Estimates, from a fitted model

For each compound: ML-estimated band gap [eV]; ML-estimated Debye temperature θ_D [K]; ML-estimated thermal conductivity [W/(m K)]; ML-estimated isotropic shear modulus [GPa]
R3 Ga2BaSiSe6 2.78 219 0.65 19.8
GeSe0.92Te0.08 0.98 221 1.0 18.4
CsIn0.39W1.61O6 3.61 267 1.4 30.1
LiCu3VS4 1.74 301 3.0 22.0
La0.4Y0.6GaSe3 1.72 230 0.69 23.8
Na2OsO3 0.09 380 4.3 42.5
RbCa3FeBi6Se14 0.57 176 0.62 17.7
NdRuO3 0.36 414 3.4 63
Ag0.7Tl2.3PO4 3.01 169 0.79 12.2
Tm0.49Lu0.51VO4 3.64 411 6.4 55
Ga0.5Au1.5Se2.05 0.74 151 0.9 15.0
AgFeAsO3 2.14 277 1.1 25.3
Ba3Gd4S9 2.82 254 1.1 30.4
Ba(ScTe2)2 0.99 206 1.1 23.2
Tl2PtI3 1.56 96.5 0.36 7.4
orthorhombic As0.22P0.78 (Cmce) 0.21 273 15 22.6
CsK2N 1.00 132 1.2 5.5
Ba3Sr3Al2Te4Se5 2.40 191 0.70 19.9
Cd4Sb1.08P1.92 0.48 190 1.3 20.8
FeNa0.4Rb0.6Se2 0.84 180 2.0 10.0
RbLaCdSe3 2.64 168 0.9 13.5
TiSbRh 1.44 332 14 58
AgTi0.49Pt1.51Se4 0.54 182 0.9 22.2
TiZnW0.0168Ta0.0112O3 3.60 535 3.7 73